KCuAlF6 [Pnma] | ML-r²SCAN shifted to the HSE06 gap | refractive index n in the crystallographic c direction at λ = 589 nm 1.40
Fe2Co3AgS2O12 [R-3, No. 148] | ML-r²SCAN shifted to the HSE06 gap | refractive index n in the crystallographic c direction at λ = 589 nm 2.03
Sr3Ca3SnS8 [C2/m, No. 12] | ML-r²SCAN+rVV10 shifted to the HSE06 gap | refractive index n in the crystallographic c direction at λ = 589 nm 2.35
Cs9Dy2ErTe9 [C2/m, No. 12] | ML-r²SCAN shifted to the HSE06 gap | refractive index n in the crystallographic c direction at λ = 589 nm 2.27
MgSAsO6 [P-31c] | ML-r²SCAN shifted to the HSE06 gap | refractive index n in the crystallographic c direction at λ = 589 nm 1.76
NaTa(AsO4)2 [P-3m1, No. 164] | ML-r²SCAN shifted to the HSE06 gap | refractive index n in the crystallographic c direction at λ = 589 nm 1.78
Cs2RbSn2Cl7 [I4/mmm, No. 139] | ML-r²SCAN+rVV10 shifted to the HSE06 gap | refractive index n in the crystallographic c direction at λ = 589 nm 2.04
SnRuIrO6 [P4_2nm, No. 102] | ML-r²SCAN shifted to the HSE06 gap | refractive index n in the crystallographic c direction at λ = 589 nm 3.06
HfNF [R-3m, No. 166] | ML-r²SCAN shifted to the HSE06 gap | refractive index n in the crystallographic c direction at λ = 589 nm 2.18
Rb2GeBr5F [P-4m2] | ML-r²SCAN+rVV10 shifted to the HSE06 gap | refractive index n in the crystallographic c direction at λ = 589 nm 1.83
CaMgZr2N4 [Cmcm, No. 63] | ML-r²SCAN shifted to the HSE06 gap | refractive index n in the crystallographic c direction at λ = 589 nm 2.94
Li4Y12Si3GeSe21S7 [P-1] | ML-r²SCAN shifted to the HSE06 gap | refractive index n in the crystallographic c direction at λ = 589 nm 2.72